- BaMn2Se4 (space group Fd-3m): ML-r²SCAN universal anisotropy 7.5